# Values estimated by a neural network for possibly hypothetical materials

| crystal | space group | system | functional | remark | result |
|---|---|---|---|---|---|
| Ga$_{2}$Si$_{2}$O$_{7}$ | P2$_{1}$/c, No. 14 | Ni substitutional on Ga ($\mathrm{Ni_{Ga}}$), in the growth limit that most favours this defect | ML-r2SCAN with HSE06 band edges | further charges may be stable | E$_{form}$ (E$_{F}$ at midgap) 0.62 eV |
| Nb2P4O15 | P-1 | Mo on Nb's site, in the growth that favours it most | ML-r2SCAN with HSE06 band edges | further charges may be stable | E$_{form}$ (E$_{F}$ at midgap) -0.84 eV |
| BiInSe$_{3}$ (bismuth indium selenide) | R3m, No. 160 | Se self-interstitial ($\mathrm{Se_{i}}$), in the growth limit that most favours this defect | ML-r2SCAN+rVV10 with HSE06 band edges | further charges may be stable | E$_{form}$ (E$_{F}$ at midgap) 1.26 eV |
| Cd2GeSiP4 | I-4 | Y on Cd's site, in the growth that favours it most | ML-r2SCAN with HSE06 band edges | further charges may be stable | E$_{form}$ (E$_{F}$ at midgap) 1.68 eV |
| cobalt triarsenide | Im-3, No. 204 | interstitial Li atom ($\mathrm{Li_{i}}$) | an ML model of the study of a defect (r2SCAN, against HSE06's band edges) | further charges may be stable | mid-gap defect formation energy in the most favourable chemical-potential limit 0.95 eV |
| lutetium niobate | C2/c, No. 15 | Pt substitutional on Nb ($\mathrm{Pt_{Nb}}$) | an ML model of the study of a defect (r2SCAN, against HSE06's band edges, with one trapped carrier's self-interaction removed) | further charges may be stable | mid-gap defect formation energy in the most favourable chemical-potential limit 0.61 eV |
| Sc$_{2}$GeTe$_{4}$ | C2/m, No. 12 | Y substitutional on Sc ($\mathrm{Y_{Sc}}$) | an ML model of the study of a defect (r2SCAN+rVV10, against HSE06's band edges) | further charges may be stable | mid-gap defect formation energy in the most favourable chemical-potential limit 0.13 eV |
| Mg$_{2}$Al$_{3}$VS$_{8}$ (magnesium aluminum vanadium sulfide) | R-3m, No. 166 | missing S atom ($\mathrm{Va_{S}}$), in the growth limit that most favours this defect | ML-r2SCAN+rVV10 with HSE06 band edges | further charges may be stable | E$_{form}$ (E$_{F}$ at midgap) 1.47 eV |
| Cd$_{4}$ZnBe$_{3}$S$_{8}$ (cadmium zinc beryllium sulfide) | P1, No. 1 | Na substitutional on Cd ($\mathrm{Na_{Cd}}$) | an ML model of the study of a defect (r2SCAN+rVV10, against HSE06's band edges, with one trapped carrier's self-interaction removed) | further charges may be stable | mid-gap defect formation energy in the most favourable chemical-potential limit 0.09 eV |
| TiV2O7 | Pa-3 | Ga on Ti's site | an ML model of the study of a defect (r2SCAN, against HSE06's band edges, with one trapped carrier's self-interaction removed) | further charges may be stable | mid-gap defect formation energy in the most favourable chemical-potential limit 0.94 eV |
| BaSnTe$_{2}$ (barium tin telluride) | R-3m, No. 166 | missing Ba atom ($\mathrm{v_{Ba}}$), in the growth limit that most favours this defect | ML-r2SCAN+rVV10 with HSE06 band edges | further charges may be stable | E$_{form}$ (E$_{F}$ at midgap) -0.26 eV |
| ZnGaPS | Pmn2$_{1}$, No. 31 | Sr substitutional on Zn ($\mathrm{Sr_{Zn}}$) | an ML model of the study of a defect (r2SCAN, against HSE06's band edges, with one trapped carrier's self-interaction removed) | further charges may be stable | mid-gap defect formation energy in the most favourable chemical-potential limit 2.17 eV |
| HgSc2S4 | Fd-3m | Hg on Sc's site, in the growth that favours it most | ML-r2SCAN with HSE06 band edges | further charges may be stable | E$_{form}$ (E$_{F}$ at midgap) 1.15 eV |
| LaMg$_{2}$NbN$_{4}$ (lanthanum magnesium niobium nitride) | Pmn2$_{1}$, No. 31 | Al substitutional on Mg ($\mathrm{Al_{Mg}}$), in the growth limit that most favours this defect | ML-r2SCAN with HSE06 band edges | further charges may be stable | E$_{form}$ (E$_{F}$ at midgap) 0.16 eV |
| scandium(III) selenide | C2/m, No. 12 | O substitutional on Se ($\mathrm{O_{Se}}$), in the growth limit that most favours this defect | ML-r2SCAN with HSE06 band edges | further charges may be stable | E$_{form}$ (E$_{F}$ at midgap) 0.90 eV |
| silicon carbide | P6$_{3}$mc, No. 186 | interstitial H atom ($\mathrm{H_{i}}$) | an ML model of the study of a defect (r2SCAN, against HSE06's band edges) | further charges may be stable | mid-gap defect formation energy in the most favourable chemical-potential limit 3.01 eV |
| Ba$_{7}$SrTi$_{8}$O$_{24}$ (barium strontium titanium oxide) | I4mm, No. 107 | Pb substitutional on Ti ($\mathrm{Pb_{Ti}}$) | an ML model of the study of a defect (r2SCAN, against HSE06's band edges) | further charges may be stable | mid-gap defect formation energy in the most favourable chemical-potential limit 0.80 eV |
| double perovskite Ca$_{2}$LaTaO$_{6}$ | - | antisite La on the Ta sublattice ($\mathrm{La_{Ta}}$), in the growth limit that most favours this defect | ML-r2SCAN with HSE06 band edges | further charges may be stable | E$_{form}$ (E$_{F}$ at midgap) 1.04 eV |
| ZnAl2SiN4 | Cmc21 | Zn vacancy, in the growth that favours it most | ML-r2SCAN with HSE06 band edges | further charges may be stable | E$_{form}$ (E$_{F}$ at midgap) 3.80 eV |
| BiRbS$_{2}$ (bismuth rubidium sulfide) | Pnma, No. 62 | F substitutional on S ($\mathrm{F_{S}}$), in the growth limit that most favours this defect | ML-r2SCAN+rVV10 with HSE06 band edges | further charges may be stable | E$_{form}$ (E$_{F}$ at midgap) 0.31 eV |
| B$_{6}$AsP$_{5}$ | P3m1, No. 156 | interstitial H atom ($\mathrm{H_{i}}$) | an ML model of the study of a defect (r2SCAN, against HSE06's band edges) | further charges may be stable | mid-gap defect formation energy in the most favourable chemical-potential limit 3.20 eV |
| SiAs$_{4}$Se$_{8}$ | F-43m, No. 216 | Al substitutional on Si ($\mathrm{Al_{Si}}$), in the growth limit that most favours this defect | ML-r2SCAN+rVV10 with HSE06 band edges | further charges may be stable | E$_{form}$ (E$_{F}$ at midgap) -0.16 eV |
| bismuth selenite | P2$_{1}$/c, No. 14 | Pt substitutional on O ($\mathrm{Pt_{O}}$), in the growth limit that most favours this defect | ML-r2SCAN with HSE06 band edges | further charges may be stable | E$_{form}$ (E$_{F}$ at midgap) 3.76 eV |
| ZnSnSbAs | Cc, No. 9 | Nb substitutional on Sn ($\mathrm{Nb_{Sn}}$), in the growth limit that most favours this defect | ML-r2SCAN+rVV10 with HSE06 band edges | further charges may be stable | E$_{form}$ (E$_{F}$ at midgap) 2.43 eV |
| GaAl$_{2}$Sb$_{3}$ (gallium aluminum antimonide) | Cc, No. 9 | Si substitutional on Al ($\mathrm{Si_{Al}}$), in the growth limit that most favours this defect | ML-r2SCAN+rVV10 with HSE06 band edges | further charges may be stable | E$_{form}$ (E$_{F}$ at midgap) 0.91 eV |
| Cu$_{6}$TaVTe$_{8}$ (copper tantalum vanadium telluride) | P-42m, No. 111 | antisite vanadium on the Ta sublattice, in the growth limit that most favours this defect | ML-r2SCAN+rVV10 with HSE06 band edges | further charges may be stable | E$_{form}$ (E$_{F}$ at midgap) 0.05 eV |
| Cu$_{2}$MgSiSe$_{3}$Te | Cm, No. 8 | missing Se atom ($\mathrm{v_{Se}}$), in the growth limit that most favours this defect | ML-r2SCAN with HSE06 band edges | further charges may be stable | E$_{form}$ (E$_{F}$ at midgap) 2.22 eV |
| LaAs3O9 | Cmcm | Ni on As's site, in the growth that favours it most | ML-r2SCAN with HSE06 band edges | further charges may be stable | E$_{form}$ (E$_{F}$ at midgap) 2.74 eV |
| HgMoTe2 | P63/mmc | O on Te's site, in the growth that favours it most | ML-r2SCAN+rVV10 with HSE06 band edges | further charges may be stable | E$_{form}$ (E$_{F}$ at midgap) 1.63 eV |
| Bi$_{2}$P$_{4}$O$_{13}$ | C2/c, No. 15 | La substitutional on Bi ($\mathrm{La_{Bi}}$), in the growth limit that most favours this defect | ML-r2SCAN with HSE06 band edges | further charges may be stable | E$_{form}$ (E$_{F}$ at midgap) 0.05 eV |
| cadmium selenide | F-43m, No. 216 | antisite Se on the Cd sublattice ($\mathrm{Se_{Cd}}$), in the growth limit that most favours this defect | ML-r2SCAN+rVV10 with HSE06 band edges | further charges may be stable | E$_{form}$ (E$_{F}$ at midgap) 1.49 eV |
| La$_{2}$W$_{2}$O$_{9}$ (lanthanum tungsten oxide) | P-1, No. 2 | interstitial H atom ($\mathrm{H_{i}}$), in the growth limit that most favours this defect | ML-r2SCAN with HSE06 band edges | further charges may be stable | E$_{form}$ (E$_{F}$ at midgap) -0.30 eV |